Surrogate-model predictions

Task: estimate the surrogate r²SCAN+rVV10 result for a wurtz-stannite AgCd2GaS4(110)/trigonal HfS2(0001) junction.
Answer: work of separation 0.23 J/m²

Task: estimate the surrogate r²SCAN+rVV10 result for P21/m HfTe3(001) on I4/mmm Nd2O2Te(103) (remark: this method failed a lab check: work of separation).
Answer: work of separation 0.6 J/m²

Task: estimate the surrogate r²SCAN+rVV10 result for an orthorhombic NiGe(101)/scheelite-type SrZnF4(112) junction (remark: this method failed a lab check: work of separation).
Answer: work of separation 0.78 J/m²

Task: estimate the surrogate r²SCAN+rVV10 result for P4/mmm CoPt(001) on Pm-3m KMgH3(100) (remark: this method failed a lab check: work of separation).
Answer: work of separation 0.88 J/m²